# Values estimated by a neural network (not first-principles results)

We ran ML-DFT-r2SCAN on Au5CaLi in I-4m2 and found that its resistivity–mean free path product along the best axis is 15.5 ×10⁻¹⁶ Ω m². When ZnCu6Rh in P-6m2 is calculated with ML-DFT-r2SCAN, the resistivity–mean free path product along the best axis is 10.1 ×10⁻¹⁶ Ω m². We ran ML-DFT-r2SCAN on ONiInSn2 in P4/nmm and found that its resistivity–mean free path product along the best axis is 13.7 ×10⁻¹⁶ Ω m². When Ca2Cu9Sb6Pd3 in P63/mmc is calculated with ML-DFT-r2SCAN, the resistivity–mean free path product along the best axis is 20.1 ×10⁻¹⁶ Ω m². When Sc2TiTaN4 in P2/m is calculated with ML-DFT-r2SCAN, the resistivity–mean free path product along the best axis is 8.4 ×10⁻¹⁶ Ω m². When AgZnV2Zr2As4 in Cmcm is calculated with ML-DFT-r2SCAN, the resistivity–mean free path product along the best axis is 27.5 ×10⁻¹⁶ Ω m². We ran ML-DFT-r2SCAN on Ga3Ni4Tm2 in Cmce and found that its resistivity–mean free path product along the best axis is 13.6 ×10⁻¹⁶ Ω m². We ran ML-DFT-r2SCAN on Ba11Ga6SiSnAu18 in R-3m and found that its resistivity–mean free path product along the best axis is 32.8 ×10⁻¹⁶ Ω m². We ran ML-DFT-r2SCAN on Cu5B2As in I4/mcm and found that its resistivity–mean free path product along the best axis is 13.2 ×10⁻¹⁶ Ω m². When AuLa3N in Imma is calculated with ML-DFT-r2SCAN, the resistivity–mean free path product along the best axis is 17.8 ×10⁻¹⁶ Ω m². We ran ML-DFT-r2SCAN on Sn3ZnTi3Mg11 in Cmcm and found that its resistivity–mean free path product along the best axis is 30.8 ×10⁻¹⁶ Ω m². We ran ML-r²SCAN+rVV10 on NbRuS4 in Pmn21 and found that its resistivity–mean free path product along the best axis is 38.4 ×10⁻¹⁶ Ω m². We ran ML-DFT-r2SCAN on Ga2RuBa in I4/mmm and found that its resistivity–mean free path product along the best axis is 17.5 ×10⁻¹⁶ Ω m². When Fe2CoPt in Pmmn is calculated with ML-DFT-r2SCAN, the resistivity–mean free path product along the best axis is 9.8 ×10⁻¹⁶ Ω m². We ran ML-DFT-r2SCAN on Ga6Sr in P4/nbm and found that its resistivity–mean free path product along the best axis is 16.4 ×10⁻¹⁶ Ω m². We ran ML-DFT-r2SCAN on Pd3SiAg in C2/m and found that its resistivity–mean free path product along the best axis is 11.5 ×10⁻¹⁶ Ω m². We ran ML-DFT-r2SCAN on Sr3Ca2Ge4 in P2_1/c and found that its resistivity–mean free path product along the best axis is 34.6 ×10⁻¹⁶ Ω m². We ran ML-DFT-r2SCAN on Nb2LaBaO7 in Imma and found that its resistivity–mean free path product along the best axis is 28.1 ×10⁻¹⁶ Ω m². When Zn2Au4Ag3 in C2/m is calculated with ML-DFT-r2SCAN, the resistivity–mean free path product along the best axis is 9.5 ×10⁻¹⁶ Ω m². When CaN in I4/mmm is calculated with ML-DFT-r2SCAN, the resistivity–mean free path product along the best axis is 17.4 ×10⁻¹⁶ Ω m². We ran ML-DFT-r2SCAN on Be14ZnBi in Amm2 and found that its resistivity–mean free path product along the best axis is 12.1 ×10⁻¹⁶ Ω m². We ran ML-DFT-r2SCAN on Sc2RhZrPb in C2/m and found that its resistivity–mean free path product along the best axis is 15.8 ×10⁻¹⁶ Ω m². We ran ML-DFT-r2SCAN on BaPd2Si2 in C2/m and found that its resistivity–mean free path product along the best axis is 18.7 ×10⁻¹⁶ Ω m². When Zn2NiLa2 in Cmcm is calculated with ML-DFT-r2SCAN, the resistivity–mean free path product along the best axis is 13.6 ×10⁻¹⁶ Ω m².